Calculated results with some random noise added

According to approximate HSE06, Si on Hf's site next to W on Hf's site in HfZrO4 (Pc) (an ordered alloy) has a (2+/1+) thermodynamic transition level above the valence band edge of 3.27 eV.
According to approximate HSE06, a complex of substitutional Al on the Si site and a Si-on-C antisite in 4H-carborundum (P6₃mc, No. 186) (remark: Al_Si–Si_C(+5) may not be converged; Al_Si–Si_C(+4) may not be converged) has a (5+/4+) thermodynamic transition level above the valence band edge of 0.25 eV.
At the approximate HSE06 level, a complex of substitutional F on the O site and substitutional Sc on the Zr site in monoclinic zirconium(IV) oxide shows a (1+/0) thermodynamic transition level above the valence band edge of 0.73 eV.
At the approximate HSE06 level, Al on Hf's site next to Ta on Hf's site in HfO2 (Pca21) (remark: some electrons of Al_Hf–Ta_Hf(-4) may be the host's own; Al_Hf–Ta_Hf(-4) may not be converged; some electrons of Al_Hf–Ta_Hf(-5) may be the host's own; Al_Hf–Ta_Hf(-5) may not be converged) shows a (4-/5-) thermodynamic transition level above the valence band edge of 5.7 eV.
According to approximate HSE06, a complex of substitutional C on the Al site and substitutional N on the O site in sapphire (aluminum(III) oxide) (remark: C_Al–N_O(-4) has rearranged away from the named sites; C_Al–N_O(-4) may not be converged; the host may rearrange around C_Al–N_O(-4)) has a (3-/4-) thermodynamic transition level above the valence band edge of 7.32 eV.
At the approximate HSE06 level, Ga on As's site next to N on As's site in zinc-blende GaAs (F-43m) shows a (0/1-) thermodynamic transition level above the valence band edge of 0.36 eV.
According to approximate HSE06, a complex of substitutional F on the O site and substitutional Ga on the Sn site in α-tin(II) oxide has a (2+/0) thermodynamic transition level above the valence band edge of 0.51 eV.
According to approximate HSE06, Ge on Y's site next to Hf on Y's site in cubic Y2O3 (Ia-3) has a (2+/0) thermodynamic transition level above the valence band edge of 3.19 eV.
According to approximate HSE06, a complex of substitutional Y on the Zr site and H at an interstitial site in zircon (ZrSiO₄) has a (0/2-) thermodynamic transition level above the valence band edge of 5.08 eV.
At the approximate HSE06 level, a beryllium–oxygen divacancy in bromellite (beryllium monoxide) shows a (0/1-) thermodynamic transition level above the valence band edge of 5.31 eV.
At the approximate HSE06 level, a complex of substitutional O on the N site and substitutional S on the N site in wurtzite aluminium nitride (remark: at or just beyond a band edge in HSE06) shows a (0/1-) thermodynamic transition level above the valence band edge of 5.7 eV.
According to approximate HSE06, a complex of substitutional N on the O site and substitutional Si on the La site in A-lanthanum sesquioxide (remark: N_O–Si_La(+6) may not be converged; N_O–Si_La(+5) may not be converged) has a (6+/5+) thermodynamic transition level above the valence band edge of 1.06 eV.
At the approximate HSE06 level, B on Si's site next to interstitial F in α-quartz SiO2 (P3221) (remark: B_Si–F_i(0) can rearrange into a lower defect; B_Si–F_i can rearrange into a lower defect) shows a (0/1-) thermodynamic transition level above the valence band edge of 4.27 eV.
At the approximate HSE06 level, B on Si's site next to C on N's site in β-Si3N4 (P63/m) shows a (1+/0) thermodynamic transition level above the valence band edge of 1.74 eV.
According to approximate HSE06, substitutional P on the Si site in hafnium(IV) silicate (HfSiO₄) (I4₁/amd, No. 141) (remark: some electrons of P_Si(-3) may be the host's own; some electrons of P_Si(-5) may be the host's own; P_Si(-5) may not be converged) has a (3-/5-) thermodynamic transition level above the valence band edge of 6.66 eV.
According to approximate HSE06, Sc on Mg's site next to a vacancy of Mg in MgO (Fm-3m) has a (2+/1+) thermodynamic transition level above the valence band edge of 0.18 eV.
At the approximate HSE06 level, a complex of substitutional N on the O site and substitutional N on the O site in rhombohedral lanthanum aluminium oxide shows a (1+/0) thermodynamic transition level above the valence band edge of 2.46 eV.
According to approximate HSE06, C on Ga's site next to a vacancy of Ga in wurtzite GaN (P63mc) has a (0/1-) thermodynamic transition level above the valence band edge of 0.75 eV.
At the approximate HSE06 level, Cl on O's site next to Fe on Ga's site in β-Ga2O3 (C2/m) shows a (1+/0) thermodynamic transition level above the valence band edge of 3.01 eV.